Q: What does ML-r²SCAN give for tetragonal Sb₄Ga₅Sn in P4/nmm?
A: The ΔE_f is -0.01 eV atom⁻¹.